Within ML-r2SCAN+rVV10, amorphous Pb46Se31W23 oxide (remark: a learned potential made the glass) is found to have a mass density of 6.74 g/cc.
Within ML-DFT (r2SCAN), a single Pr ↔ Ta site swap in Ta7PrO19 in P-6c2 (charge: 0) is found to have a formation energy of a pair of neighbouring anti-site defects of 3.15 eV.
Rb7Ba3Sb7SeS23 in Fm-3 was studied in ML-hybrid DFT (HSE06), where its predicted band-gap energy equals 2.52 eV.
W2ZnO6 in C2/m was studied in ML-hybrid DFT (HSE06), where its predicted band-gap energy equals 1.69 eV.